# Properties predicted by machine learning for known or invented materials

Calculations on ordered Mg0.5Zn0.5GaAlSSe3 (P-3m1, no. 164) with ML-r2SCAN+rVV10 yield a shear elastic modulus of 20.7 GPa.
With ML-r2SCAN+rVV10 with HSE06 band edges, we obtain for the Pt2Si(101)/HfSiO4(101) interface, lattice match 2 (remark: this method failed a lab check) a Schottky barrier Φn of 4.48 eV.